Surrogate-model predictions

[surrogate hybrid DFT (HSE06)] baddeleyite-type hafnia, Sn at the Hf position next to interstitial H (Sn_Hf–Hᵢ): binding energy (> 0 is attractive) for Sn_Hf× + Hᵢ′ ⇌ (Sn_Hf-Hᵢ)′ = 0.41 eV
[ML-hybrid DFT (HSE06)] monoclinic gallium(III) oxide, Cu at the Ga position next to interstitial H (Cu_Ga–Hᵢ): binding energy (> 0 is attractive) for Cu_Ga× + Hᵢ• ⇌ (Cu_Ga-Hᵢ)• = 0.5 eV
[estimated hybrid DFT (HSE06)] 4H-silicon carbide, Sr at the Si position next to a C self-interstitial (Sr_Si–Cᵢ): binding energy (> 0 is attractive) for Sr_Si× + Cᵢ•• ⇌ (Sr_Si-Cᵢ)•• = 2.09 eV
[estimated hybrid DFT (HSE06)] monoclinic ordered Hf₀.₅Zr₀.₅O₂ [Pc, #7], Na at the Zr position next to an O self-interstitial (Na_Zr–Oᵢ), an ordered alloy: binding energy (> 0 is attractive) for Na_Zr′ + Oᵢ× ⇌ (Na_Zr-Oᵢ)′ = 1.43 eV